Surrogate-model predictions

ZrMo₂O₈ (001) on LaFeO₃ (100) by ML-estimated r2SCAN+rVV10 -> work of separation 1.3 J/m²
Pm-3m YbIn(110) on Pbcn CaNb2O6(100) by ML-estimated r2SCAN+rVV10 (remark: this method failed a lab check: work of separation) -> work of separation 1.75 J/m²
WSi₂ (101) on hexagonal Co (0001) by ML-estimated r2SCAN+rVV10 -> work of separation 4.31 J/m²
TaSi₂ (101̄0) on GaP (110) by ML-estimated r2SCAN+rVV10 (remark: this method failed a lab check: work of separation) -> work of separation 1.97 J/m²
tetragonal ZrO₂ (100) on Sr₂GeSe₄ (100) by ML-estimated r2SCAN+rVV10 -> work of separation 0.84 J/m²
film of Hf (0001) on Li₃PO₄ (010) by ML-estimated r2SCAN+rVV10 (remark: this method failed a lab check: a work of adhesion's change between two substrates) -> work of separation 0.84 J/m²
CuAu₃ (100) on Cu (111) by ML-estimated r2SCAN+rVV10 -> work of separation 3.06 J/m²
NdS (100) on ScSi (010) by ML-estimated r2SCAN+rVV10 -> work of separation 1.15 J/m²
PtP₂ (110) on ZnAl₂O₄ (110) by ML-estimated r2SCAN+rVV10 -> work of separation 1.54 J/m²
KCl (100) on SrCaSn (100) by ML-estimated r2SCAN+rVV10 -> work of separation 0.37 J/m²
Dy (101̄1) on ThSiO₄ (100) by ML-estimated r2SCAN+rVV10 (remark: this method failed a lab check: work of separation) -> work of separation 1.86 J/m²
HfSi₂ (010) on ZrW₂ (110) by ML-estimated r2SCAN+rVV10 -> work of separation 4.64 J/m²
Tc (0001) on Ag₂O₃ (110) by ML-estimated r2SCAN+rVV10 (remark: this method failed a lab check: work of separation) -> work of separation 5.34 J/m²
AgCl (100) on MgTe (101̄0) by ML-estimated r2SCAN+rVV10 -> work of separation 0.72 J/m²
V₂AlC (0001) on Fe (100) by ML-estimated r2SCAN+rVV10 -> work of separation 5.15 J/m²
SnTe (111) on BP (110) by ML-estimated r2SCAN+rVV10 -> work of separation 0.86 J/m²
Im-3m Cs(111) on P42/mnm V8N(100) by ML-estimated r2SCAN+rVV10 -> work of separation 0.8 J/m²
hexagonal Co (101̄1) on LaCd (100) by ML-estimated r2SCAN+rVV10 -> work of separation 3.26 J/m²
hexagonal Co (0001) on Ca₂PI (101̄4) by ML-estimated r2SCAN+rVV10 (remark: this method failed a lab check: work of separation) -> work of separation 1.56 J/m²
P6/mmm TaB2(0001) on P-31m Ta2N(11-2-1) by ML-estimated r2SCAN+rVV10 -> work of separation 5.33 J/m²
Cr₂AlC (101̄0) on PdHg (101) by ML-estimated r2SCAN+rVV10 -> work of separation 1.79 J/m²
R-3m RbYS2(10-11) on I4/mcm TlInSe2(110) by ML-estimated r2SCAN+rVV10 -> work of separation 0.46 J/m²
Nb (110) on ZrSiO₄ (110) by ML-estimated r2SCAN+rVV10 (remark: this method failed a lab check: work of separation) -> work of separation 1.72 J/m²
Pnma SrRuO3(010) on Pca21 CoAsS(010) by ML-estimated r2SCAN+rVV10 (remark: this method failed a lab check: work of separation) -> work of separation 1.76 J/m²
RuAl (110) on PbS (111) by ML-estimated r2SCAN+rVV10 (remark: this method failed a lab check: work of separation) -> work of separation 1.05 J/m²
Pnma PtSi(011) on Fm-3m Ag(111) by ML-estimated r2SCAN+rVV10 -> work of separation 2.1 J/m²
P6/mmm TaB2(10-11) on Fm-3m VH2(111) by ML-estimated r2SCAN+rVV10 -> work of separation 2.58 J/m²
LaRh₂ (111) on TaRu (110) by ML-estimated r2SCAN+rVV10 -> work of separation 3.46 J/m²
HfC (100) on Ni₃C (101̄4) by ML-estimated r2SCAN+rVV10 -> work of separation 3.43 J/m²
P63/mmc CaIn2P2(0001) on I-42d AgInS2(101) by ML-estimated r2SCAN+rVV10 -> work of separation 1.4 J/m²
Li₂ZrF₆ (101̄0) on BeF₂ (101̄0) by ML-estimated r2SCAN+rVV10 -> work of separation 0.93 J/m²
FeSn (0001) on Ta (110) by ML-estimated r2SCAN+rVV10 -> work of separation 4.47 J/m²